<!-- YPb3Fe4O12 ML-estimated band gap: 2.0 eV -->
The ML-estimated band gap of MoTl₂Cl₆ equals 1.93 electronvolts.